Machine-learning estimates, not calculations

surrogate r2SCAN+rVV10 run on CuAu(101) on NiGe(011) (MnP structure) (remark: this method has passed no lab check, and failed one on pairs that react) finished: interfacial work of separation = 2.05 J m-2